At the ML-r2SCAN+rVV10 level, the (101) surface of ZrTa2O7 (Pnma) shows an ionisation energy of 7.31 eV.

According to ML-r2SCAN, a neutral Pt vacancy in ScPtIn2 (Cmcm) (Pt-rich) has a ΔE$_f$ of 2.48 eV.

At the ML-HSE06 level, non-crystalline Ga$_{0.27}$Sb$_{0.2}$Te$_{0.3}$Se$_{0.23}$ (remark: a learned potential made the glass) shows an estimated E$_{gap}$ (excl. tail states) of 1.74 eV.

According to ML-r2SCAN, F in the Ti matrix (T = 400 K) has a free energy of solute segregation to grain boundaries of -0.23 eV.